Estimates, from a fitted model

For each compound: ML-estimated average volume per atom [Å³/atom]; ML-estimated thermal conductivity [W/(m K)]; ML-estimated enthalpy of formation from the elements [eV/atom]
BaZn1.85Mn0.15P2 is 22, 1.84, -0.8
Rb6H4Cl5Mo2Se4 is 27, 0.76, -1.2
Li6Cu10Sn3P3Au3 is 14.7, 28.5, -0.30
EuNiAsS4 is 21, 1.44, -0.9
Sm2SbH2 is 18.9, 9.5, -1.0
Rb2CdI4 is 46, 0.467, -1.3
CaGe2(BO4)2 is 11.0, 3.71, -2.5
Mo0.01Kr0.99 is 47, 3.18, -0.9
NbZn2HO5 is 11.1, 2.28, -2.1
NaDy(CO3)2 is 11.7, 2.14, -2.4
CaHClO4 (Pbcm) is 12.7, 1.73, -1.3
Cs3CoCl4NO3 is 26, 0.70, -1.5
Ge8BrF4 is 21, 1.82, -1.0
InH2Eu6O4N2Cl4 (Cmcm) is 18.3, 1.98, -2.3
NaErAlP2H3O10 is 10.0, 1.76, -2.6
Ta4Mn4SeO15 is 12.3, 2.02, -2.6